Compound; Method; Remark; φ_Bn [eV]
Fm-3m TiN(100) on Fm-3m Li3Sb(110); ML-r2SCAN+rVV10 with HSE06 band edges; this method failed a lab check; 0.55